Machine-learning estimates for real and hypothetical materials (not simulated directly):

Compound, Functional, Remark, avg. bond length [Å]
amorphous Si55Mg29Nb16 oxide, ML-r2SCAN+rVV10, a learned potential made the glass, 1.817